Estimated by a model fitted to DFT

| Formula | Symmetry | System | Method | Result |
|---|---|---|---|---|
| α-quartz SiO2 | - | first-neighbour pair formed by S substituting for O and an extra N atom between lattice sites | surrogate HSE06 | association energy for S_O(0) + N_i(+1) → S_O–N_i(+1) 1.45 eV |
| wurtzite AlN | - | nearest-neighbour configuration of an interstitial K atom and the Ag-on-Al substitution | ML-estimated HSE06 | binding energy with the Fermi level at the conduction band's bottom 1.41 eV |
| θ-Al2O3 | C2/m | Sb substituting for Al beside a N atom occupying an O site | estimated HSE06 | reaction energy gain for N_O(-1) + Sb_Al(0) → N_O–Sb_Al(-1) 0.58 eV |
| monoclinic ZrO2 | - | extra H atom between lattice sites directly beside Si on the Zr sublattice | surrogate HSE06 | binding energy, neutral complex from neutral partners 1.09 eV |
| diamond | - | N on C's site next to interstitial Li | ML-estimated HSE06 | charge-neutral pair binding energy 3.65 eV |
| bixbyite In2O3 | - | extra, interstitial In atom beside an In_O substitution | ML-predicted HSE06 | E_B (neutral) 2.45 eV |
| wurtzite GaN | P63mc | nearest-neighbor pair of substitutional La on the Ga sublattice and an As atom occupying a N site | ML-predicted HSE06 | defect-pair binding energy for As_N(+1) + La_Ga(+1) + h⁺ → As_N–La_Ga(+3) 0.44 eV |
| o-HfO2 | Pca21 | La on Hf's site next to interstitial F | ML-estimated HSE06 | binding energy with the Fermi level at the host's own trapped hole's level 1.05 eV |